Estimates for ideal, clean interfaces

According to ML-r2SCAN+rVV10, Ta2B(001) on cubic CsPbBr3(100) (remark: this method failed a lab check: work of separation) has a work of separation of 1.38 J/m².
According to ML-r2SCAN+rVV10, P4/mmm CoPt(001) on Fd-3m Fe3O4(100) has a work of separation of 3.01 J/m².
According to ML-r2SCAN+rVV10, Fm-3m Ir(111) on R-3m RbLaS2(0001) (remark: this method failed a lab check: work of separation) has a work of separation of 0.43 J/m².
According to ML-r2SCAN+rVV10, WB(001) on CuNbO3(110) (remark: this method failed a lab check: work of separation) has a work of separation of 1.53 J/m².